Predictions of a model fitted to DFT.

* spinel MgSc2S4, Li replacing Mg (Li_Mg), in the growth regime where the defect forms most readily: ML-r2SCAN with HSE06 band edges (remark: further charges may be stable) formation energy with Fermi level in mid gap 0.28 eV
* TaO(AsO4) [No. 9], (010) face: ML-r2SCAN+U ionization potential 8.32 eV
* GaAs1−xPx (x = 0.4375)–MgS1−xTex (x = 0.125) heterointerface (substrate: Al0.625Ga0.375As(001)): ML-HSE06 + spin-orbit coupling (remark: this method failed a lab check) electron barrier from the first layer into the second 0.26 eV
* cubic HgF2 (111)/monoclinic Ag2SiS3 (001): ML-r2SCAN+rVV10 (remark: this method failed a lab check) work of separation 0.67 J/m²